Estimates from a network trained on simulations for real and hypothetical materials.

Compound & Space group & Functional & Electron effective mass [m_e] \\
\hline
triclinic C14H12B2O4 & P-1, No. 2 & ML-r2SCAN+rVV10 & 3.8 \\
monoclinic B6H8F2 & P2_1/c, No. 14 & ML-r2SCAN+rVV10 & 1.97 \\
hexagonal Sr2Mg2GeSi & P-6m2, No. 187 & ML-DFT (r2SCAN) & 0.29 \\
monoclinic CsRbCoCl4 & P2_1/m, No. 11 & ML-r2SCAN+U & 33 \\
cubic Ga2Si3O8 & I-43m, No. 217 & ML-DFT (r2SCAN) & 1.23 \\
triclinic NaGeTe2 & P-1, No. 2 & ML-r2SCAN+rVV10 & 0.39 \\
HgCdP4 & Pc & ML-r2SCAN+rVV10 & 0.39 \\
C10H13NO4Se & P-1 & ML-r2SCAN+rVV10 & 5.1 \\